compound & functional & remark & density [g/cm^3] \\
\hline
As15Sn7Si78 glass & ML-r²SCAN+rVV10 & a learned potential made the glass & 3.8 \\